crystal & symmetry & functional & remark & predicted energy gap [eV] \\
\hline
U$_{7}$N$_{8}$ & P-1 & ML-HSE06 & - & 0.00 \\
Sr2Pu2MgNi4O16 & Pc & ML-DD-r²SCANH with spin-orbit coupling & - & 1.43 \\
Cs$_{2}$FeSe$_{2}$ & Ibam & ML-HSE06 & - & 2.59 \\
Hf$_{2}$NTe$_{2}$ & R-3m & ML-HSE06 & - & 0.00 \\
Sc6C3S2 & C2/m & ML-HSE06 & - & 0.00 \\
ZrTi$_{6}$Ag$_{4}$Ge$_{2}$O$_{22}$ & C2 & ML-HSE06 & - & 1.56 \\
Fe$_{4}$Te$_{3}$O$_{3}$ & P1 & ML-HSE06 & - & 0.32 \\
EuCu$_{18}$In$_{9}$Au$_{7}$HfO$_{36}$ & P3m1 & ML-HSE06 & - & 0.16 \\
Mn$_{3}$Re$_{2}$O$_{10}$ & P-3 & ML-HSE06 & - & 2.84 \\
K$_{4}$NpO$_{5}$ & P-1 & ML-HSE06 & - & 4.02 \\
Al$_{2}$GeS$_{4}$ & P-3m1 & ML-HSE06 & - & 1.84 \\
Sm2TmGa9Sb12 & P-1 & ML-HSE06+D3 & 4f levels left out & 0.39 \\
Sr$_{3}$Ba$_{2}$Ti$_{4}$Te$_{13}$ & Cmc2$_{1}$ & ML-HSE06 & - & 0.49 \\
LiLa$_{3}$GeS$_{7}$ & P6$_{3}$ & ML-HSE06 & - & 2.97 \\
Cs8Sb2S & Immm & ML-HSE06 & - & 1.16 \\
Rb$_{2}$Ba$_{2}$B$_{10}$O$_{17}$(OH)$_{2}$ & C2 & ML-HSE06 & - & 6.61 \\